All results below come from a machine-learned surrogate that estimates what the named method would give; none is a calculation or measurement. Some random noise has been added.

As for Zn substituting for Si placed at the NbNi3-on-Si(001) interface (remark: an idealized interface), the segregation energy per atom (most stable interface position minus a position inside the semiconductor) with ML-r2SCAN comes out at -1.62 eV.
The defect-defect binding energy that ML-HSE06 assigns to Pt on a host lattice site and a substitutional W atom in adjacent positions in the germanium lattice (remark: all defects neutral) is about 0.7 eV.
Our ML-r2SCAN+rVV10 estimate of the work of separation after relaxation for Au(111)/Mo-ended Mo2B(001) (CuAl2 structure) with 1/2 ML of O between film and substrate (remark: this method has passed no lab check, and failed one on pairs that react) is about 1.1 J/m2.
System: Au(111) on FeSi-type RhSi(001) with B at a dose of 1.4e15 cm^-2 trapped beneath the film (remark: this method has passed no lab check, and failed one on pairs that react); functional: ML-r2SCAN+rVV10; relaxed separation work (lower of the values for leaving the impurity on the film or on the substrate): 1.37 J/m².
In this work, the impurity-modified work of separation for Co-ended FeSi-type CoSi(111) covered first with an amount of O equivalent to 1/4 ML and then with Au(111) (remark: not checked against measurements) at the ML-r2SCAN level is 1.4 J/m2.
The ML-r2SCAN value of the interface segregation energy (lowest-energy interface site minus semiconductor bulk site) for the Pd_i defect at the interface between Eu and Si(001) (remark: an idealized interface) is -6.7 eV.
With exchange and correlation described by ML-HSE06, the stepwise interstitial binding energy for the vanadium interstitial bound to a vacant site bordered by four Sb in substitutional positions in Ge (remark: all defects neutral) is about 1.4 eV.
Modelling one W atom in an interstitial position paired with an interstitial B atom at nearest-neighbour distance in AlAs (remark: all defects neutral) with ML-HSE06, one finds that the defect-pair binding energy is 2.1 eV.
The entry for the Ga(010)/ζ-Fe2N-type W2C(111) interface after the addition of 8.8e14 N atoms per square centimetre (remark: not checked against measurements) records the ML-r2SCAN interfacial work of separation as about 1.7 J/m².
ML-HSE06 predicts the binding energy (cost of moving the two defects far apart, all species neutral) for a single Bi atom replacing C next to the Ba-on-Si substitution in 3C-SiC to be 1.1 eV.
In the case of an interstitial Au atom with an interstitial Ta atom as its nearest neighbour in SiGe, ordered as zinc blende (the real alloy is random) (remark: all defects neutral), the pairwise binding energy from ML-HSE06 is 1.1 eV.
If ML-r2SCAN+rVV10 is used for the interface between TiN(001) and anti-CdI2-type Ta2C(01-11) containing O at a coverage of 0.46 ML (remark: this method has passed no lab check, and failed one on pairs that react), the resulting relaxed interfacial work of separation is about 1.73 J/m2.
Using ML-HSE06, we find that the association energy (energy released on pairing, with all species neutral) for the 1NN complex of the V_Al defect with substitutional Nb on the Al site in AlN (P63mc) is 5.30 eV.
Q: What is the ML-HSE06 complex binding energy (sum of the two neutral formation energies minus that of the neutral pair) for Ta at a site normally held by Ge in the first coordination shell of a single In atom replacing Ge in Ge (Fd-3m)? A: 0.6 eV.
The ML-HSE06 functional places the binding energy (cost of moving the two defects far apart, all species neutral) for one Ag atom in an interstitial position next to substitutional H on the O site in SiO2 (P3221) at 2.6 eV.
